Surrogate-model predictions

low quartz (SiO2), Li_i-As_Si complex
functional: ML-estimated HSE
remark: shallow levels aren't counted
(0/+) charge transition level above the VBM: 2.85 eV

monoclinic HfO2 (space group P21/c, monoclinic), vanadium in an interstitial position next to a Mo-for-Hf substitution
functional: surrogate HSE
remark: shallow levels aren't counted
(3-/2-) charge transition level above the VBM: 5.41 eV

corundum (Al2O3), K_i-Cu_i complex
functional: surrogate HSE
remark: shallow levels aren't counted
(2+/3+) charge transition level above the VBM: 2.33 eV